Approximate values from a learned model for real and hypothetical materials (not first-principles results)

[ML-r2SCAN with HSE06 band edges] Ca4TiSn5O13 (P21/c), O vacancy (remark: further charges may be stable): transition level above valence band (+1/0) = 1.17 eV
[ML-HSE06] hexagonal indium(III) nitride (InN) (#186), O_N (remark: further charges may be stable): transition level above valence band (+1/0) = 0.65 eV
[ML-r2SCAN with HSE06 band edges] orthorhombic LAO (LaAlO₃) (#63), Zr_La (remark: further charges may be stable): transition level above valence band (+1/0) = 5.11 eV
[ML-DD-RSH-CAM] hexagonal Ta₂TiO₇ (#194), W_Ta (remark: further charges may be stable): transition level above valence band (+1/0) = 3.93 eV
[ML-r2SCAN with HSE06 band edges] tetragonal strontium stannate (SrSnO₃) (#140), Co_Sn (remark: further charges may be stable): transition level above valence band (+1/0) = 1.14 eV
[ML-DD-RSH-CAM] La3Ga5O12 (I-4m2), Sn on Ga's site (remark: further charges may be stable): transition level above valence band (+1/0) = 5.92 eV
[ML-r2SCAN with HSE06 band edges] tetragonal β-bismuth(III) oxide, F_O (remark: further charges may be stable): transition level above valence band (+1/0) = 2.65 eV
[ML-r2SCAN+rVV10 with HSE06 band edges] monoclinic ordered In₀.₂₅Ga₁.₇₅Se₅ (#8), Se_Ga (remark: further charges may be stable): transition level above valence band (+1/0) = 0.59 eV
[ML-r2SCAN with HSE06 band edges] anti-bixbyite magnesium nitride, Si_N (remark: further charges may be stable): transition level above valence band (+1/0) = 1.61 eV
[ML-r2SCAN with HSE06 band edges] trigonal TiYSbO₆ (#149), Va_O (remark: further charges may be stable): transition level above valence band (+1/0) = 2.83 eV
[ML-r2SCAN with HSE06 band edges] LaCuO2 (R-3m), N on O's site (remark: further charges may be stable): transition level above valence band (+1/0) = 0.79 eV
[ML-r2SCAN with HSE06 band edges] rhombohedral PuSrN₂ (#166), O_N (remark: further charges may be stable): transition level above valence band (+1/0) = 1.16 eV
[ML-HSE06] orthorhombic barium tin oxide (BaSnO₃) (#62), F_O (remark: further charges may be stable): transition level above valence band (+1/0) = 3.02 eV
[ML-r2SCAN with HSE06 band edges] tetragonal Cu₂AgPSe₄ (#121), Zn_Cu (remark: further charges may be stable): transition level above valence band (+1/0) = 1.25 eV
[ML-r2SCAN with HSE06 band edges] monoclinic CoPAs (#14), Va_Co (remark: further charges may be stable): transition level above valence band (+1/0) = 0.29 eV
[ML-HSE06] MgSiO3 (R-3), O vacancy (remark: further charges may be stable): transition level above valence band (+1/0) = 4.27 eV
[ML-r2SCAN with HSE06 band edges] Al2InGa2N5 (I-4), interstitial Al (remark: further charges may be stable): transition level above valence band (+1/0) = 3.17 eV
[ML-HSE06] tetragonal CdTlMnS₃O₁₃ (#81), Br_O (remark: further charges may be stable): transition level above valence band (+1/0) = 1.56 eV
[ML-DD-RSH-CAM] rhombohedral silver(I) nitrate (AgNO₃) (#161), Hᵢ (remark: further charges may be stable): transition level above valence band (+1/0) = 2.60 eV
[ML-r2SCAN+rVV10 with HSE06 band edges] trigonal HgCd₄RbBSe₈ (#156), Gd_Cd (remark: further charges may be stable; 4f levels left out): transition level above valence band (+1/0) = 1.29 eV
[ML-r2SCAN with HSE06 band edges] RbDyO2 (R-3m), I on O's site (remark: further charges may be stable; 4f levels left out): transition level above valence band (+1/0) = 4.90 eV
[ML-DD-RSH-CAM] SrYAgSe2S (Cmcm), S vacancy (remark: further charges may be stable): transition level above valence band (+1/0) = 1.12 eV
[ML-HSE06] hexagonal SrKP₃O₉ (#188), Va_O (remark: further charges may be stable): transition level above valence band (+1/0) = 1.81 eV
[ML-HSE06] monoclinic HfCu₂Te₂Se (#12), Sb_Te (remark: further charges may be stable): transition level above valence band (+1/0) = 0.01 eV
[ML-r2SCAN with HSE06 band edges] Ba2SnO4 (I4/mmm), N on O's site (remark: further charges may be stable): transition level above valence band (+1/0) = 1.17 eV
[ML-r2SCAN with HSE06 band edges] tetragonal ordered Ga₀.₅Al₀.₅As (#115), Ga_Al (remark: further charges may be stable): transition level above valence band (+1/0) = 0.01 eV
[ML-HSE06] orthorhombic ZnCd₂O₃ (#44), F_O (remark: further charges may be stable): transition level above valence band (+1/0) = 1.23 eV
[ML-HSE06] monoclinic MgHf₂O₁₀P₂ (#14), Oᵢ (remark: further charges may be stable): transition level above valence band (+1/0) = 1.43 eV
[ML-HSE06] SrCa4P8 (C2/m), Si on P's site (remark: further charges may be stable): transition level above valence band (+1/0) = 0.12 eV
[ML-HSE06] Ba2SiO4 (Pnma), Lu on Ba's site (remark: further charges may be stable): transition level above valence band (+1/0) = 5.56 eV
[ML-HSE06] tetragonal ordered Hf₀.₅Ti₀.₅O₂ (#141), Ti_Hf (remark: further charges may be stable): transition level above valence band (+1/0) = 0.36 eV
[ML-DD-RSH-CAM] trigonal Mg₄Bi₂O₉ (#165), Hᵢ (remark: further charges may be stable): transition level above valence band (+1/0) = 3.62 eV